compound, symmetry, system, functional, remark, result
Gd5V2O12, C2, "(100) surface, from the bulk band edges", ML-r²SCAN+U, -, VBM depth below vacuum 2.99 eV
a-Ti0.69Hf0.2Zr0.11O2, -, -, ML-r²SCAN+rVV10, a learned potential made the glass, density ρ 5.33 g/cm³
a-As44Ge5Se51, -, -, ML-r²SCAN+rVV10, a learned potential made the glass, ΔE_form -0.04 eV atom⁻¹
AgHoO2, "R-3m, No. 166", -, ML-r²SCAN and r²SCAN+rVV10, -, low-frequency dielectric constant 10.3
amorphous SiO2–HfO2 dielectric stack incorporating a layer of Ho–W–O with cation fractions of 75% Ho and 25% W, -, -, ML-r2SCAN, a learned potential made the glass; this method failed a lab check; the HfO2 is largely crystalline, threshold voltage shift ΔV_th -0.231 V
NaLiTa2O6, "P2_13, No. 198", -, ML-r²SCAN+U, -, electron band mass 1.54 m0
Rb2BeGeS2Se2, "C2/c, No. 15", -, ML-r²SCAN+rVV10, -, formation enthalpy -1.06 eV atom⁻¹
Cs2LiCrF6, "R-3m, No. 166", -, ML-r²SCAN+U and HSE06, -, high-frequency relative permittivity 2.29
TlPbOI, "C2/m, No. 12", -, ML-r2SCAN, -, α_V/3 at 300 K 21.2 ppm/K
GaN (gallium nitride), "P6_3mc, No. 186", substitutional Mg on the Ga site, ML-HSE06, further charges may be stable, trap level E_t − E_v (0/−) 0.22 eV
MgMn2Nb2O8, "Amm2, No. 38", for T = 300 K, ML-r²SCAN+U, -, lattice thermal conductivity κ_l in the absence of isotopic disorder 3.9 W m-1 K-1
YWN3, "C2/c, No. 15", interstitial H atom, ML-HSE06, further charges may be stable, trap level E_t − E_v (+/0) 2.74 eV
TiAl2/AlGaN2 (0001) Schottky contact, -, -, ML-r2SCAN, -, interface energy 0.22 J/m²
CaNi5As2, "Immm, No. 71", -, ML-r2SCAN, -, ω_p 3.20 eV
ScNb3O6, "P6_322, No. 182", -, ML-r2SCAN, -, low-frequency dielectric constant 15.2
KBa16AlTe4O18, Ima2, -, ML-r2SCAN, -, formation enthalpy -2.61 eV atom⁻¹